About these data: all values are estimated by a machine-learned model of the named method and are neither calculated nor measured. Some random noise has been added.

Here the separation energy per unit area (after relaxation, impurity kept on the side that minimizes the energy) for molybdenum disilicide-structured WSi₂ (001) covered first with N impurities at 9.7e14 cm⁻² and then with In (101) (remark: this method has passed no lab check, and failed one on pairs that react) is given by ML-r2SCAN+rVV10 as 1.14 J/m2.
Note on the Zr₂Cu/Si (111) interface with N on the Si sublattice (remark: an idealized interface): best-site segregation energy with ML-r²SCAN is -2.53 eV.
ML-HSE | a Bi substitutional on Cd neighboring a Cd vacancy in cubic cadmium(II) telluride | pair binding energy (neutral pair from neutral constituents, isolated defects minus complex) | about 1.7 eV
The ML-HSE value of the E_bind for neutral defects (energy cost of separating the pair) for the V_B–Mo_i pair in zinc-blende boron arsenide is 3.22 eV.
ML-HSE association energy for neutral pair from neutral constituents (positive means attraction) for the vacancy–Ta complex (Va(Sn)–Taᵢ) in tetragonal tin monoxide: about 2.6 eV.
With ML-r2SCAN+rVV10, the relaxed interfacial work of separation for the Pt (001)/O-terminated delafossite-structured PdCoO₂ (0001) junction incorporating H at an areal density of 8.5 nm^-2 (remark: this method has passed no lab check, and failed one on pairs that react) is 1.1 J/m2.
The total binding energy that ML-HSE assigns to a monovacancy with one Ga and two Sn substituted in its first shell in diamond-cubic Ge (remark: all defects neutral) is 2.0 eV.
